Estimates, from a fitted model

Columns: ML-estimated refractive index; ML-estimated compression modulus [GPa]; ML-estimated fusion temperature [kelvins]; ML-estimated Debye characteristic temperature [K]
ZnBi2Sc2O7 is 2.25 111 1536 356
NH4CdF3 is 1.49 28.2 608 296
(NH$_4$)$_2$SiCl$_6$ is 1.60 11.9 362 245
Al$_2$GeTe$_5$ (No. 63) is 3.12 24.1 995 184
Cs2Zn2Cr3O12 is 1.86 26.3 975 251
ErO7PbTaTi is 2.36 129 1755 376
CaMg$_{0.99}$Fe$_{0.01}$SiO$_4$ is 1.63 112 1971 642
Li2CuF4 is 1.43 55 964 456
CaH$_2$CIO$_3$ is 1.77 32.7 825 272
Cs0.8Rb0.2LiTiF6 is 1.48 25.0 798 276
La$_{0.9024}$Pr$_{0.0576}$FeO$_3$ (lanthanum praseodymium iron oxide) is 2.39 170 1999 471
Rb2ZnBr4(H2O)2 (P42/mnm) is 1.61 14.0 546 158
GaV$_3$O$_9$ (gallium vanadium oxide) is 2.04 44.9 1084 398
Sm$_2$EuO$_4$ (samarium europium oxide) is 2.08 115 2296 354
Cs2CoH12S2O14 (P21/c) is 1.49 21.5 588 272
KTa$_{0.2}$Nb$_{0.8}$O$_3$ (potassium tantalum niobium oxide) (No. 221) is 2.28 158 1781 512
Pb$_{1.83}$Mg$_{0.18}$Nb$_{1.82}$O$_{6.39}$ (lead magnesium niobium oxide) is 2.46 89 1424 305
KY(WS$_4$)$_2$ is 2.55 27.1 1164 192
NbS$_2$F (No. 221) is 2.90 32.2 1171 272
BaTb$_2$Se$_4$ (barium terbium selenide) is 2.60 55 1838 222
Er$_3$In$_5$O$_{12}$ (erbium indium oxide) is 1.98 166 2233 419
Pr2In2SiO8 is 1.95 143 1957 408
Ho$_3$In$_5$O$_{12}$ (holmium indium oxide) is 1.99 165 2243 422
Na$_2$SrCoF$_7$ (sodium strontium cobalt fluoride) is 1.41 49.5 1019 350
LaBi$_3$H$_{12}$ (lanthanum bismuth hydride) is 2.78 21.4 505 190
GeOSe is 2.14 24.1 974 233
MgZn(GeO3)2 (C2/c) is 1.81 117 1609 498
MnCl4 is 2.12 12.5 412 188
Yb$_3$NbO$_2$F$_{10}$ is 1.60 91 1541 362
CaCeO$_3$ (calcium cerium oxide) is 2.07 120 2220 452
Ca2PCl is 2.32 40.6 1737 360
Ca1.03Mn0.84Mg0.092Sr0.023Fe0.015C2O6 is 1.68 97 1253 505